Surrogate-model predictions for real and hypothetical materials:

According to ML-r2SCAN, Ba3YTe2O9 [P-3m1] has a density of 6.33 g/cm³.
At the ML-r2SCAN level, MgScAl4Zn2Tc4 [P-3m1, no. 164] shows a density of 6.34 g/cm³.
According to ML-r2SCAN, Mg15Zn8Fe4Ag3 [P4/nmm] has a density of 4.66 g/cm³.
According to ML-HSE06, Li2ZnWS4 [P-42m, no. 111] has a density of 3.71 g/cm³.